Approximate values from a learned model for possibly hypothetical materials (not calculations):

When ilmenite potassium metaantimonate is calculated with ML-HSE06, the estimated bandgap energy is 4.68 eV. When WSe4O14 in No. 14 is calculated with ML-HSE06, the estimated bandgap energy is 4.13 eV. We ran ML-DD-r2SCANH with spin-orbit coupling on Mg4Al2Se3S4 in Pnma and found that its estimated bandgap energy is 4.56 eV. When ordered Cs0.25Li0.75I in No. 6 is calculated with ML-HSE06, the estimated bandgap energy is 4.95 eV. We ran ML-HSE06 on Zr4Sc3Ga2S5 (zirconium scandium gallium sulfide) in No. 148 and found that its estimated bandgap energy is 0.00 eV. When ordered ZnGeAs0.5P1.5 in No. 35 is calculated with ML-HSE06+D3, the estimated bandgap energy is 1.42 eV. When NaCa2Br5 in Cmcm is calculated with ML-HSE06, the estimated bandgap energy is 5.69 eV. We ran ML-HSE06 on La2ZnSc2O7 (lanthanum zinc scandium oxide) in No. 58 and found that its estimated bandgap energy is 5.04 eV.